Rough figures, taken from calculations and perturbed at random

The Sc–Be complex (Sc_{Ga}–Be_{Ga}) in hexagonal GaN was studied in approximate HSE06, where its Eb for neutral defects (energy released on pairing) equals -0.04 eV.